monoclinic SiSn₃Ir₂O₁₂ (P2₁/c) by ML-r2SCAN+rVV10, from the Fermi surface → directionally averaged Drude plasma energy 0.96 eV
cubic HfSi₁₂ (Fm-3m) by ML-DFT-r2SCAN → plasma energy 2.50 eV
orthorhombic La₅In₂Bi (Cmm2) by ML-DFT-r2SCAN → plasma energy 1.68 eV
tetragonal YFeSi₃ (I4mm) by ML-DFT-r2SCAN → plasma energy 3.57 eV
tetragonal Sr₁₀La₅Al₃Ga₄Sn₂ (I4/mcm) by ML-DFT-r2SCAN → plasma energy 1.18 eV
monoclinic La₆SnAs₂Se₃ (C2/m) by ML-r2SCAN+rVV10 → plasma energy 3.23 eV
triclinic HfTi₄ZnNi₂Rh₄Au₆ (P1) by ML-DFT-r2SCAN → plasma energy 2.56 eV
cubic Pt₃SnS (Pm-3m) by ML-DFT-r2SCAN → plasma energy 3.97 eV
rhombohedral Ce₂TeI₂ (R-3m) by ML-r2SCAN+rVV10 → plasma energy 1.76 eV
orthorhombic La₄Cu₆Ir₃Ru₂ (Cmmm) by ML-DFT-r2SCAN → plasma energy 2.73 eV
monoclinic CrSi₂Ni₁₀Ag₂Pt (P2₁/m) by ML-DFT-r2SCAN → plasma energy 2.59 eV
orthorhombic Zr₃HfP (Cmcm) by ML-DFT-r2SCAN → plasma energy 2.74 eV
monoclinic Hf₆InGa₆Ag₄ (C2/m) by ML-DFT-r2SCAN → plasma energy 2.76 eV
tetragonal Zn₂Ni₄Mo₂CN (P4/mmm) by ML-DFT-r2SCAN → plasma energy 3.67 eV
tetragonal Rh₂VPt (P4/mmm) by ML-DFT-r2SCAN → plasma energy 5.21 eV
monoclinic Sc₁₀AlGaSe₂ (P2₁/c) by ML-DFT-r2SCAN → plasma energy 1.32 eV
Co3NiMo4 (P4/mmm) by ML-DFT-r2SCAN → plasma energy 5.15 eV
Zr5Ga6 (Pmmm) by ML-DFT-r2SCAN → plasma energy 3.18 eV
orthorhombic Mn₅Hf₃ (Cmmm) by ML-DFT-r2SCAN → plasma energy 2.80 eV
tetragonal Mn₅Fe₄P₄ (I4/m) by ML-DFT-r2SCAN → plasma energy 2.30 eV
orthorhombic Sr₂Ni₂SiC (Immm) by ML-DFT-r2SCAN → plasma energy 3.54 eV
orthorhombic MgFeZr (Imma) by ML-DFT-r2SCAN → plasma energy 2.74 eV
tetragonal ErFeZn₂ (P4/nmm) by ML-DFT-r2SCAN → plasma energy 4.09 eV
Nb5W3 (R3m) by ML-DFT-r2SCAN → plasma energy 6.73 eV